Properties predicted by machine learning for materials that may not exist (not first-principles results)

Compound & Space group & Case & Method & Result \\
\hline
Ba3Na2LiLa3Te3Se6 & P-42m & - & ML-r2SCAN+rVV10 & heat of formation -2.01 eV/atom \\
La17Sn6WO36 & P1 & (1-10) surface & ML-r2SCAN & surface formation energy 0.64 J/m^2 \\